Values estimated by a neural network for known or invented materials.

Calculations on a (0001)-oriented surface of AlSiO3 (P-31m) (from the bulk band edges) with ML-DFT-r2SCAN yield a VBM depth below vacuum of 6.6 eV.

Calculations on a (11-22)-oriented surface of MnBaSeO6 (P312) (from the bulk band edges) with ML-DFT-HSE06 yield a VBM depth below vacuum of 7.7 eV.

Calculations on a (11-26)-oriented surface of RhSrSbO6 (P-31c) (from the bulk band edges) with ML-DFT-HSE06 yield a VBM depth below vacuum of 6.7 eV.

Calculations on a (011)-oriented surface of W2Tl2O7 (P21/c) (from the bulk band edges) with ML-DFT-HSE06 yield a VBM depth below vacuum of 6.4 eV.

Calculations on a (11-2)-oriented surface of SnMg2Cs2Te4 (C2/m) (from the bulk band edges) with ML-r²SCAN+rVV10 yield a VBM depth below vacuum of 4.1 eV.

With ML-r²SCAN+rVV10, we obtain for a (001)-oriented surface of PdH2Mo4O14 (P21/c) (from the bulk band edges) a VBM depth below vacuum of 7.3 eV.

With ML-DFT-r2SCAN, we obtain for a (013)-oriented surface of ordered Ba0.75Ca0.25O (Amm2) (from the bulk band edges) a VBM depth below vacuum of 3.1 eV.

Calculations on a (-212)-oriented surface of Bi4Nb3GdO16 (P-1) (from the bulk band edges) with ML-DFT-HSE06 yield a VBM depth below vacuum of 7.0 eV.